A fitted model's guesses for materials that may not exist.

| crystal | space group | system | method | κ_lat without phonon-isotope scattering [W m⁻¹ K⁻¹] |
|---|---|---|---|---|
| La6Ti3Ni5Bi2O23 | Pn-3m | at a temperature of 300 K | ML-r2SCAN+U | 2.28 |